Estimates, from a fitted model

# ML-estimated enthalpy of formation from the elements [eV/atom]; ML-estimated volume per atom [Å³]; ML-estimated hardness [gigapascals]; ML-estimated Debye temperature θ_D [K]; ML-estimated maximum zone-centre phonon frequency [cm⁻¹]
TaNi is -0.26 14.27 7.1 287 260
Er3Cd is -0.23 27.6 1.2 184 130
LiH2BiO3 is -1.3 11.37 2.5 283 2400
Al12NiO19 is -3.3 8.99 18 905 850
PrMgNi is -0.25 22.2 3.4 232 250
Ca5O4 [R-3m, rhombohedral] is -2.9 16.93 4.8 486 390
Cu3SnS3 is -0.38 18.38 2.4 214 330
Ca2NiMoO6 is -2.5 11.38 8 508 800
EuSnOF3 is -3.1 15.82 3.4 259 590
K5Cr9S16 is -1.1 20.2 3.1 319 380
NLi4Fe(ClO4)2 is -1.3 12.65 1.3 353 1300
Rb11O3 is -0.70 57.1 0.38 90.7 220
BaLaCoO4 is -2.7 14.45 6.7 360 660
LiAuCl4 is -0.9 23.6 0.9 149 430
Y2(CN2)3 is -0.8 14.42 5.8 432 2200
Rh3C is -0.01 11.96 5.7 381 560
Ru23P6 is -0.22 13.47 8 344 400
Rb2GeICl7 is -1.3 30.7 0.8 145 360
K2SnI6 is -1.0 41.7 0.58 106 180
Rh0.1Fe0.9N0.91 is -0.17 9.91 7.6 494 630
ZnRbO [I4/mmm] is -1.3 22.1 2.3 225 550
Mo3.1Pt0.9 is -0.11 15.44 7.8 356 260
TeCl2 is -0.51 29.7 0.9 148 310
CsZrNO is -2.1 19.82 5.8 261 820
NaIr is 0.09 18.16 2.9 236 290
MgH1.93F0.07 is -0.34 10.01 3.6 703 1500
LiP15 [Imma, orthorhombic] is -0.10 20.9 4.6 356 600
Bi3H is 0.09 25.3 0.8 115 600
Fe5CuS6 is -0.58 17.45 2.6 325 390
Sc5Ge3 is -1.0 20.0 7.2 427 300
Ni4Te [P-42_1c, tetragonal] is -0.11 12.89 3.1 288 250
Pt23C50 is 0.37 11.64 17 375 1400